{"formula": "ScP3", "sg": "Pm-3m, no. 221", "xc": "ML-r2SCAN", "B_0 [GPa]": 100}
{"formula": "HfCuSn2", "sg": "Cmcm, no. 63", "case": "(131)-oriented surface", "xc": "ML-RPBE", "adsorption energy of atomic carbon at the GGA-RPBE level [eV]": 2.42}